Values estimated by a neural network

Al0.0625Ga0.9375As0.4375Sb0.5625/MgSe0.75Te0.25 heterostructure, pseudomorphic on Zn0.25Cd0.75Se(001) by ML-HSE06 with spin–orbit coupling (remark: this method failed a lab check) => hole barrier from the first layer into the second 1.7 eV